{"compound": "glassy 37Y2O3·42.5SiO2·20.5Al2O3", "method": "an ML model of a learned potential", "density [g/cm³]": 3.95}
{"compound": "AgMgScF6", "space_group": "P-31c, no. 163", "method": "ML-HSE06", "electronic permittivity": 2.14}
{"compound": "amorphous Sm0.8Nd0.2O1.5 on 4H-SiC", "method": "ML-r2SCAN with hybrid band edges", "remark": "a learned potential made the glass; this method failed a lab check; 4f levels left out", "electron barrier [eV]": -0.34}
{"compound": "Na4PbGe2S6 (001)", "space_group": "C2, no. 5", "method": "ML-r2SCAN+rVV10", "ionization potential [eV]": 4.26}
{"compound": "glassy 58GeO2·42TiO2", "method": "ML-r2SCAN+rVV10", "remark": "a learned potential made the glass", "density [g/cm³]": 3.79}
{"compound": "Pd(AsF6)2", "space_group": "P-1", "method": "ML-r2SCAN+rVV10 and HSE06", "electronic permittivity": 2.27}
{"compound": "Sm8Mo7IrC12 (100)", "space_group": "C2/m, no. 12", "method": "ML-r2SCAN+rVV10", "work function [eV]": 3.71}
{"compound": "GaB3O6", "space_group": "R-3", "system": "Ga vacancy, in the growth that favours it most", "method": "ML-r2SCAN with HSE06 band edges", "remark": "further charges may be stable", "formation energy with Fermi level in mid gap [eV]": 3.33}
{"compound": "monoclinic ZnSiO3(110)/tetragonal CdZnTe2(112) [zincblende (110)] stack", "method": "ML-r2SCAN+rVV10", "remark": "this method failed a lab check", "work of separation [J/m²]": 0.51}
{"compound": "In7AlAs8", "space_group": "F-43m, no. 216", "system": "Zr_{In}", "method": "ML-r2SCAN+rVV10 with HSE06 band edges", "remark": "further charges may be stable", "transition level above valence band (+1/0) [eV]": 0.67}
{"compound": "NaTiSi2O6", "space_group": "P-1, no. 2", "method": "ML-HSE06, on the structure from r2SCAN+U", "electronic permittivity": 2.94}
{"compound": "Pt3Sn(111) bonded to MnP-type NiGe(210)", "method": "ML-r2SCAN+rVV10", "remark": "this method failed a lab check", "work of separation [J/m²]": 2.63}